Surrogate-model predictions

According to ML-estimated r²SCAN+rVV10, Fm-3m MgS(100) on Aea2 Si2CN4(100) has a work per unit area to separate the interface into two free surfaces of 0.7 J/m^2.